Surrogate-model predictions

Formula & Symmetry & System & Method & Remark & Result \\
\hline
gallium nitride & - & complex of Li at an interstitial site and substitutional Cu on the Ga site & surrogate hybrid DFT (HSE06) & - & E$_{b}$ (Cu$_\text{Ga}$[2-] + Li$_\text{i}$[+] ⇌ (Cu$_\text{Ga}$-Li$_\text{i}$)[-], isolated defects minus complex) 1.56 eV \\
baddeleyite-type hafnium oxide & - & complex of interstitial Hf and substitutional B on the Hf site & ML-predicted hybrid DFT (HSE06) & shallow levels aren't counted & E(+/0) - E$_{VBM}$ 4.56 eV \\
alpha-Al2O3 & R-3c & vacancy of Al next to interstitial vanadium (V, which isn't a vacancy) & ML-hybrid DFT (HSE06) & shallow levels aren't counted & E(2-/3-) - E$_{VBM}$ 7.91 eV \\
4H-silicon carbide & P6$_{3}$mc & complex of a vacant C site and substitutional Sc on the C site & ML-hybrid DFT (HSE06) & shallow levels aren't counted & E(+/0) - E$_{VBM}$ 1.78 eV \\
ZrO2 & P21/c & Ta migration by the interstitial mechanism, monoclinic, charge 0 & ML-predicted hybrid DFT (HSE06) & - & migration barrier 2.54 eV \\